In addition, the ML-estimated minimum direct gap of Fe0.89Sb4.11S7 is 0.61 eV. Note that the room-temperature ML-estimated direct band gap of ReTiO4 is 1.0 eV.